crystal	symmetry	functional	resistivity ρ at 300 K [micro-ohm cm]
CaCu5	P6/mmm, no. 191	ML-r2SCAN	5.8